* rhombohedral N3WY [R3c]: ML-r2SCAN meta-GGA predicted volume deformation potential of the minimum direct band gap 1.54 eV
* triclinic Cs3O6RbSc4Te2 [P-1]: ML-r²SCAN+rVV10 predicted volume deformation potential of the minimum direct band gap -0.72 eV
* hexagonal CrCu3Ga2O6 [P63/mcm]: ML-r2SCAN meta-GGA predicted volume deformation potential of the minimum direct band gap -4.18 eV
* Ba2MgZn6As2O14 [Cmce]: ML-r2SCAN meta-GGA predicted volume deformation potential of the minimum direct band gap -3.62 eV
* triclinic AgBCeFrP2Se8 [P1]: ML-r²SCAN+rVV10 predicted volume deformation potential of the minimum direct band gap 0.70 eV
* tetragonal BaF6MgNi [P42nm]: ML-r²SCAN+U predicted volume deformation potential of the minimum direct band gap -0.82 eV
* monoclinic AgHfRbS3 [P21/m]: ML-r2SCAN meta-GGA predicted volume deformation potential of the minimum direct band gap 0.75 eV
* monoclinic Cs2O3Te [P21/c]: ML-r2SCAN meta-GGA predicted volume deformation potential of the minimum direct band gap 0.61 eV
* cubic NbO8Sr6 [Fm-3m]: ML-r2SCAN meta-GGA predicted volume deformation potential of the minimum direct band gap 1.02 eV
* orthorhombic F2SiTe [Pnna]: ML-r²SCAN+rVV10 predicted volume deformation potential of the minimum direct band gap 1.56 eV
* triclinic BBa4O10RuSr2 [P1]: ML-r2SCAN meta-GGA predicted volume deformation potential of the minimum direct band gap 0.78 eV
* monoclinic C4H10BrNO3 [P21]: ML-r²SCAN+rVV10 predicted volume deformation potential of the minimum direct band gap -0.32 eV
* triclinic As2GeIn8S16 [P-1]: ML-r²SCAN+rVV10 predicted volume deformation potential of the minimum direct band gap -0.53 eV
* tetragonal H4MgNa2 [I41/acd]: ML-r2SCAN meta-GGA predicted volume deformation potential of the minimum direct band gap -2.21 eV
* Ba24W7O42(SO6) [Fm-3m]: ML-r2SCAN meta-GGA predicted volume deformation potential of the minimum direct band gap 0.00 eV
* tetragonal Cs2GeH12N6 [I4cm]: ML-r²SCAN+rVV10 predicted volume deformation potential of the minimum direct band gap -3.65 eV